Every entry in this file is a machine-learned estimate of what the listed functional would return, not a calculated or measured result. Some random noise has been added.

The estimated DFT (r2SCAN) functional places the interface segregation energy (lowest-energy interface site minus semiconductor bulk site) for an extra Cr atom between lattice sites sitting between the Ti₂AlN film and the Si(001) surface (remark: an idealized interface) at -2.2 eV.
This section concerns one Cu atom in an interstitial position sitting between the TiAl₂ (relaxed from COD 1528043) film and the Si(001) surface (remark: an idealized interface), whose segregation energy (dopant energy at the best interface site minus that inside the semiconductor) in estimated DFT (r2SCAN) is about -1.5 eV.
According to estimated DFT (r2SCAN), the interfacial segregation energy for Zn at a site normally held by Si at the buried interface of a-Lu₀.₈Ti₀.₂O₁.₆-covered Si(001) (remark: an idealized interface; a learned potential made the glass) equals -0.3 eV.
In estimated DFT (r2SCAN), the energy of segregation (dopant at the optimal interface site minus dopant in the semiconductor) associated with substitutional C on the Ge site at the plane of contact between Bi and Ge(111) (remark: an idealized interface) is -0.08 eV.
The bulk-to-interface segregation energy obtained with estimated DFT (r2SCAN) for the Ru interstitial at the interface between Yb₃Si₅ and Ge(001) (remark: an idealized interface) is about -3.0 eV.
Within the estimated DFT (r2SCAN) approximation, the bulk-to-interface segregation energy for Al at an interstitial site located at the SiGe(001)/a-Y₂O₃ boundary (remark: an idealized interface; a learned potential made the glass) takes the value -3.9 eV.
Within estimated DFT (r2SCAN), the best-site segregation energy for the Sr₅Ge₃/Si(110) interface with Te substituting for Si (remark: an idealized interface) comes to about -2.44 eV.
Evaluating the segregation energy (minimum dopant energy over interface sites minus its energy within the semiconductor) for the Ag_i defect where Hf₂Au (relaxed from COD 1510176) meets Si(110) (remark: an idealized interface) with estimated DFT (r2SCAN) gives -2.18 eV.
For C on a host lattice site placed at the a-Al₂O₃-on-Si₃Ge(001) interface (remark: an idealized interface; a learned potential made the glass), the interfacial segregation energy expected from estimated DFT (r2SCAN) is -0.7 eV.
Estimated interfacial segregation energy (energy at the preferred interface site, taking the semiconductor interior as zero) for an interstitial vanadium atom where Rh meets Si(001) (remark: an idealized interface) (estimated DFT (r2SCAN)): about -2.51 eV.
